barium fluoride (111) deposited on copper aluminum disulfide (110) / ML-r²SCAN+rVV10 (remark: this method failed a lab check) / interface separation energy 0.85 J m-2
potassium vanadium trioxide (KVO$_3$) (No. 57) / ML-r2SCAN (remark: without LO-TO splitting) / highest-frequency Γ mode without LO–TO splitting 998 cm-1
Mg in Ru at 500 K / ML-r2SCAN / segregation free energy at grain boundaries (ΔF$_{seg}$) -0.59 eV
Ga(010) on SnO2-ended BaSnO3(001) (cubic perovskite structure) / ML-r²SCAN+rVV10 with HSE06 band edges / Schottky barrier Φ$_n$ -0.29 eV
CsCu3O2 (R-3m) / ML-r²SCAN+U / m$_e$* 1.10 m_e
gold (Au) (No. 225), dilute Sr impurity / ML-r2SCAN / solution enthalpy referenced to the pure solute element -1.39 eV
Co3In2Al2 (R-3m) / ML-r2SCAN / average linear thermal expansion coefficient at room temperature 12.9 ppm/K
a-TiSiSeS (atomic ratio Ti:Si:Se:S = 16:54:12:18) / ML-r²SCAN with HSE06's shift (remark: a learned potential made the glass; this method failed a lab check) / estimated Tauc bandgap E$_g$ 1.67 eV
MoSnP$_8$ (molybdenum tin phosphide) (No. 163), Mo/Sn site exchange, charge: 0 / ML-r2SCAN / site-exchange energy for two neighboring atoms 2.86 eV
ZnY$_2$S$_4$ thiospinel, $\mathrm{Zn_{Y}}$ / ML-r²SCAN with HSE06 band edges (remark: further charges may be stable) / acceptor ionization energy (0/-1) 0.48 eV
ZnScInS$_4$ (zinc scandium indium sulfide) (No. 74) / ML-HSE06 / estimated energy band gap 1.96 eV
amorphous Zn59Si24Cr17 oxide / ML-r2SCAN (remark: a learned potential made the glass) / static dielectric constant ε$_0$ 10.4
a-Si–Al–B–O–N (27.5 at.% Si, 6.9 at.% Al, 6.1 at.% B, 29.8 at.% O and 29.8 at.% N) / ML-r²SCAN+rVV10 (remark: a learned potential made the glass) / formation energy E$_f$ -1.91 eV/atom
neodymium monoselenide (100) deposited on magnesium hydride (110), coincidence cell 3 / ML-r²SCAN+rVV10 (remark: this method failed a lab check) / interface separation energy 0.66 J m-2
Ca4ScGaLu2O10 (P21/c), (100) surface / ML-r2SCAN / VBM depth below vacuum 5.71 eV
GaSb$_{0.875}$As$_{0.125}$–InSb$_{0.25}$As$_{0.75}$ heterointerface, (001) orientation, at the in-plane lattice constant of Al$_{0.125}$Ga$_{0.875}$Sb / ML-HSE06 + spin-orbit coupling (remark: this method failed a lab check) / conduction-band edge of InAs$_{0.75}$Sb$_{0.25}$ above that of GaAs$_{0.125}$Sb$_{0.875}$ -0.65 eV